ML estimates

ML-r2SCAN + SOC run on monoclinic Mg3O9S2 (space group P21) finished: valence spin splitting coefficient α = 0.0446 eV Å